# Approximate values from a learned model for possibly hypothetical materials (not simulated directly)

We ran ML-GGA-PBEsol on Mg2Zn2Ga2P4S9 (P2_1/c) and found that its modulus of elasticity in shear is 20.2 GPa.
We ran ML-r²SCAN on KAl2S3 (C2/m) and found that its modulus of elasticity in shear is 12.4 GPa.
When calcium molybdenum oxide (CaMoO4) (P2/c) is calculated with ML-r2SCAN+rVV10, the modulus of elasticity in shear is 38.6 GPa.
When Na4AgSnPdF12 (P2_1/c) is calculated with ML-r²SCAN, the modulus of elasticity in shear is 15.4 GPa.
When SnTeO4 (P2_1/c) is calculated with ML-r²SCAN, the modulus of elasticity in shear is 63 GPa.
We ran ML-r2SCAN+rVV10 on YGe4Te10Br2 (C2/m) and found that its modulus of elasticity in shear is 10.1 GPa.
When BaSi2H3I3O3 (C2) is calculated with ML-r2SCAN+rVV10, the modulus of elasticity in shear is 7.6 GPa.
When Ti4NbMg5 (P4/mmm) is calculated with ML-r²SCAN, the modulus of elasticity in shear is 38.1 GPa.